Surrogate-model predictions

According to estimated DFT-HSE06, La on Hf's site next to interstitial F in monoclinic HfO2 (space group P21/c) (remark: shallow levels aren't counted) has a (0/2−) charge transition level above the VBM of 1.69 eV.